Machine-learning estimates, not calculations

| formula | system | theory | remark | transition level above valence band (+1/0) [eV] |
|---|---|---|---|---|
| zinc-blende InP | nearest-neighbor pair of a Ni interstitial and Ta at an In site | estimated HSE06 | shallow levels aren't counted | 1.13 |